Machine-learning estimates, not calculations

## hexagonal gallium(III) nitride, complex formed by a K atom occupying a Ga lattice site and a vacancy on the N sublattice
ML-DFT-HSE06 results
binding energy (positive if they attract) (between neutral defects): 4.78 eV

## elemental silicon-I, complex formed by interstitial Cr and interstitial Na
surrogate DFT-HSE06 results
remark: shallow levels aren't counted
transition level above valence band (+2/+1): 0.66 eV

## InGaZnO4 (P2/m), B on Ga's site next to Mn on Ga's site, an ordered alloy
ML-DFT-HSE06 results
remark: shallow levels aren't counted
transition level above valence band (+1/0): 1.2 eV

## baddeleyite (zirconium oxide), complex formed by a Sr atom occupying a Zr lattice site and a native O interstitial
surrogate DFT-HSE06 results
binding energy (positive if they attract) (Fermi level at the conduction band's bottom): -0.13 eV

## cubic gallium(III) arsenide, complex formed by a Cu atom occupying a Ga lattice site and a F atom occupying an As lattice site
surrogate DFT-HSE06 results
binding energy (positive if they attract) (Fermi level at the conduction band's bottom): 0.71 eV

## tetragonal rutile stannic oxide, complex formed by a Cu atom occupying a Sn lattice site and a Si atom occupying a Sn lattice site
surrogate DFT-HSE06 results
remark: shallow levels aren't counted
transition level above valence band (-2/-3): 2.36 eV

## beta-trisilicon tetranitride, complex formed by a Sc atom occupying a Si lattice site and interstitial H
ML-DFT-HSE06 results
binding energy (positive if they attract) (Sc_Si(-1) + H_i(+1) → Sc_Si–H_i(0)): 1.23 eV

## Y2O3 (Ia-3), N migration by the interstitial mechanism, bixbyite, charge +3
ML-estimated DFT-HSE06 results
migration barrier: 1.06 eV